amorphous W53Te47 oxide by ML-DFT (r2SCAN) (remark: a learned potential made the glass) -> low-frequency dielectric constant 20.1
amorphous Zr93W7 oxynitride with 33% N by ML-DFT (r2SCAN) (remark: a learned potential made the glass) -> low-frequency dielectric constant 27.7
glassy HfZrSiON (24 at.% Hf, 7.4 at.% Zr, 3.9 at.% Si, 53.1 at.% O and 11.7 at.% N) by ML-DFT (r2SCAN) (remark: a learned potential made the glass) -> low-frequency dielectric constant 20.2
amorphous Zr39Si35La26 oxynitride with 12% N by ML-DFT (r2SCAN) (remark: a learned potential made the glass) -> low-frequency dielectric constant 17.3
glassy SiBON (27.3 at.% Si, 9.1 at.% B, 54 at.% O and 9.5 at.% N) by ML-DFT (r2SCAN) (remark: a learned potential made the glass) -> low-frequency dielectric constant 4.12
glassy lanthanum tellurium oxide (Te/(La+Te) = 0.43) by ML-DFT (r2SCAN) (remark: a learned potential made the glass) -> low-frequency dielectric constant 18.7
glassy Se-Sb-As (19 at.% Sb and 14 at.% As, balance Se) by ML-DFT (r2SCAN) (remark: a learned potential made the glass) -> low-frequency dielectric constant 18.0
glassy titanium barium niobium oxide (Ba/(Ti+Ba+Nb) = 0.25, Nb/(Ti+Ba+Nb) = 0.18) by ML-DFT (r2SCAN) (remark: a learned potential made the glass) -> low-frequency dielectric constant 21.9
glassy MgLaHfON (17.8 at.% Mg, 12.7 at.% La, 11.9 at.% Hf, 51.9 at.% O and 5.8 at.% N) by ML-DFT (r2SCAN) (remark: a learned potential made the glass) -> low-frequency dielectric constant 19.0
amorphous Si63La37 oxynitride with 71% N by ML-DFT (r2SCAN) (remark: a learned potential made the glass) -> low-frequency dielectric constant 16.2
amorphous Fe81Si19 oxide by ML-DFT (r2SCAN) (remark: a learned potential made the glass) -> low-frequency dielectric constant 11.8
glassy Te-Ge-In (34 at.% Ge and 19 at.% In, balance Te) by ML-DFT (r2SCAN) (remark: a learned potential made the glass) -> low-frequency dielectric constant 29.0
glassy aluminum lithium oxide (Li/(Al+Li) = 0.28) by ML-DFT (r2SCAN) (remark: a learned potential made the glass) -> low-frequency dielectric constant 8.0
glassy hafnium zirconium magnesium oxide (Zr/(Hf+Zr+Mg) = 0.18, Mg/(Hf+Zr+Mg) = 0.09) by ML-DFT (r2SCAN) (remark: a learned potential made the glass) -> low-frequency dielectric constant 19.8
glassy As-Sb-Te (33 at.% Sb and 27 at.% Te, balance As) by ML-DFT (r2SCAN) (remark: a learned potential made the glass) -> low-frequency dielectric constant 37.4
glassy SiHfON (18.9 at.% Si, 18.2 at.% Hf, 40.3 at.% O and 22.6 at.% N) by ML-DFT (r2SCAN) (remark: a learned potential made the glass) -> low-frequency dielectric constant 12.7
glassy silicon scandium oxide (Sc/(Si+Sc) = 0.33) by ML-DFT (r2SCAN) (remark: a learned potential made the glass) -> low-frequency dielectric constant 7.09
glassy phosphorus tin gallium oxide (Sn/(P+Sn+Ga) = 0.3, Ga/(P+Sn+Ga) = 0.29) by ML-DFT (r2SCAN) (remark: a learned potential made the glass) -> low-frequency dielectric constant 8.3
glassy titanium strontium oxide (Sr/(Ti+Sr) = 0.36) by ML-DFT (r2SCAN) (remark: a learned potential made the glass) -> low-frequency dielectric constant 19.6
glassy Se-Ga-As-Ge (33 at.% Ga, 15 at.% As and 14 at.% Ge, balance Se) by ML-DFT (r2SCAN) (remark: a learned potential made the glass) -> low-frequency dielectric constant 14.7
glassy Se-Ge-Nb-As (25 at.% Ge, 19 at.% Nb and 18 at.% As, balance Se) by ML-DFT (r2SCAN) (remark: a learned potential made the glass) -> low-frequency dielectric constant 16.6
amorphous Ge29S25In23Si23 by ML-DFT (r2SCAN) (remark: a learned potential made the glass) -> low-frequency dielectric constant 22.3
amorphous Co83Si17 oxide by ML-DFT (r2SCAN) (remark: a learned potential made the glass) -> low-frequency dielectric constant 11.3
glassy IGTO (In:Sn:Ga = 40:37:23) by ML-DFT (r2SCAN) (remark: a learned potential made the glass) -> low-frequency dielectric constant 14.8
amorphous Ge18Sb4S63Te15 by ML-DFT (r2SCAN) (remark: a learned potential made the glass) -> low-frequency dielectric constant 9.1
glassy titanium gallium oxide (Ti0.92Ga0.08O1.96) by ML-DFT (r2SCAN) (remark: a learned potential made the glass) -> low-frequency dielectric constant 30.0
amorphous B oxynitride with 25% N by ML-DFT (r2SCAN) (remark: a learned potential made the glass) -> low-frequency dielectric constant 4.01
glassy aluminum strontium silicon oxide (Sr/(Al+Sr+Si) = 0.37, Si/(Al+Sr+Si) = 0.11) by ML-DFT (r2SCAN) (remark: a learned potential made the glass) -> low-frequency dielectric constant 9.5
amorphous Si74Zr26 oxide by ML-DFT (r2SCAN) (remark: a learned potential made the glass) -> low-frequency dielectric constant 6.21
amorphous Ga21Sb10Ge18Te51 by ML-DFT (r2SCAN) (remark: a learned potential made the glass) -> low-frequency dielectric constant 23.6
amorphous Al68Zr14Fe13Ti5 oxide by ML-DFT (r2SCAN) (remark: a learned potential made the glass) -> low-frequency dielectric constant 12.1
glassy HfZrON (28.9 at.% Hf, 6.8 at.% Zr, 50.2 at.% O and 14.1 at.% N) by ML-DFT (r2SCAN) (remark: a learned potential made the glass) -> low-frequency dielectric constant 23.1